# Learned estimates of DFT results for possibly hypothetical materials (not calculations)

ML-r2SCAN+rVV10 run on YZr3Te3S4 [P3m1], (11-20) surface finished: specific surface energy = 0.80 J/m^2
ML-DFT (r2SCAN) run on (112) tetragonal lead magnesium zirconium nitride PbMg₁₆Zr₁₅N₃₂ surface [P-4m2] finished: specific surface energy = 1.91 J/m^2
ML-r2SCAN+rVV10 run on Mg3Rh2Fe2CdSb4 [P-4m2], (114) surface finished: specific surface energy = 1.13 J/m^2
ML-r2SCAN+rVV10 run on (20-21) hexagonal intermetallic ZnRh₂ surface [P6₃/mmc] finished: specific surface energy = 2.21 J/m^2
ML-r2SCAN+rVV10 run on (101) monoclinic zinc iron antimonide ZnFeSb₄ surface [P2/m] finished: specific surface energy = 0.67 J/m^2
ML-DFT (r2SCAN) run on (100) cubic Dy₃Sb₅O₁₂ surface [I-43m] finished: specific surface energy = 0.93 J/m^2
ML-DFT (r2SCAN) run on AgCuSb2 [P-3m1], (10-12) surface finished: specific surface energy = 0.53 J/m^2
ML-DFT (r2SCAN) run on (0001) trigonal titanium niobium carbide Ti₂NbC₃ surface [P-3m1] finished: specific surface energy = 3.66 J/m^2
ML-DFT (r2SCAN) run on (10-14) rhombohedral BaGe(BO₃)₂ surface [R-3] finished: specific surface energy = 0.63 J/m^2
ML-DFT (r2SCAN) run on (001) monoclinic strontium cadmium tungsten oxide Sr₂CdWO₆ surface [P2₁/c] finished: specific surface energy = 1.12 J/m^2
ML-r2SCAN+rVV10 run on Sr5Bi2O2 [Cmc21], (100) surface finished: specific surface energy = 0.69 J/m^2
ML-DFT (r2SCAN) run on SrAl2GeO6 [C2/m], (20-1) surface finished: specific surface energy = 1.00 J/m^2